ML-r2SCAN with HSE06 band edges gives Mg2Y on AlN(000-1) (remark: this method failed a lab check) a Φ_Bn of 1.82 eV.
ML-r2SCAN with HSE06 band edges gives Cr3Si on AlGaN2(000-1) (remark: this method failed a lab check) a Φ_Bn of 1.57 eV.
ML-r2SCAN with HSE06 band edges gives a film of V3Ge on GaAs(100) (remark: this method failed a lab check) a Φ_Bn of 0.72 eV.
ML-r2SCAN with HSE06 band edges predicts that NbH2 on SiGe(110) (remark: this method failed a lab check) has a Φ_Bn of 0.58 eV.
ML-r2SCAN with HSE06 band edges gives a film of MgRh on Si(110), with interfacial C (remark: this method failed a lab check) a Φ_Bn of 0.63 eV.
ML-r2SCAN with HSE06 band edges gives a film of TaNi3 on CdTe(001) (remark: this method failed a lab check) a Φ_Bn of 0.54 eV.
ML-r2SCAN with HSE06 band edges gives a film of RhGe on 3C-SiC(110) (remark: this method failed a lab check) a Φ_Bn of 0.69 eV.
ML-r2SCAN with HSE06 band edges gives VB2 on GaP(001) (remark: this method failed a lab check) a Φ_Bn of 1.13 eV.
ML-r2SCAN with HSE06 band edges gives a film of ZrVSi on diamond(110) (remark: this method failed a lab check) a Φ_Bn of 4.30 eV.
ML-r2SCAN with HSE06 band edges predicts that Ti2Pd3 on AlN(0001) (remark: this method failed a lab check) has a Φ_Bn of 2.88 eV.
ML-r2SCAN with HSE06 band edges predicts that a film of VPd2 on AlGaN2(000-1) (remark: this method failed a lab check) has a Φ_Bn of 2.22 eV.
ML-r2SCAN with HSE06 band edges gives a film of BeCu on AlGaN2(000-1) (remark: this method failed a lab check) a Φ_Bn of 2.03 eV.